Estimates only: a machine-learned model predicted what each named method would give, and no value below is a calculation or measurement. Some random noise has been added.

The short answer is that the ML-estimated hybrid DFT (HSE06) E_bind for neutral defects (positive means attraction) for a Sb substitutional on Ti paired with a vanadium interstitial defect in rutile TiO2 (P4_2/mnm) is -0.1 eV.
In ML-estimated hybrid DFT (HSE06), the association energy (energy released on pairing, with all species neutral) associated with tellurium on the Se sublattice and a single carbon atom replacing W in adjacent positions in the 1L tungsten diselenide lattice is 0.3 eV.
Modelling a defect pair in 1L molybdenum ditelluride with the copper adatom next to one silver atom in place of a host Te atom with ML-estimated hybrid DFT (HSE06), one finds that the pairing energy (isolated neutral defects minus neutral pair, positive if bound) is 1.4 eV.
Method: ML-estimated hybrid DFT (HSE06); property: binding energy of the complex for neutral pair from neutral constituents (positive if bound); structure: the Zn–Bi complex (Zn<sub>i</sub>–Bi<sub>In</sub>) in indium(III) phosphide (InP); value: about 0.7 eV.
For the binding energy (positive if they attract) (between neutral defects) for interstitial Ti next to interstitial Zn in rutile TiO2 (P42/mnm), the ML-estimated hybrid DFT (HSE06) value is -0.7 eV.
With the ML-estimated hybrid DFT (HSE06) functional, the pair binding energy (positive if bound) for neutral defects for Au on Ti's site next to La on Ti's site in tetragonal SrTiO3 (I4/mcm) works out to 0.2 eV.
The ML-estimated hybrid DFT (HSE06) number for the Eb (neutral defects, energy released on pairing) of interstitial Co next to interstitial Ta in anatase TiO2 (I41/amd) is -0.3 eV.
Result for a vacancy of Zn next to interstitial vanadium in zinc-blende ZnS (F-43m), ML-estimated hybrid DFT (HSE06) level, complex binding energy (energy cost of separating the pair) for neutral defects: about 6.2 eV.
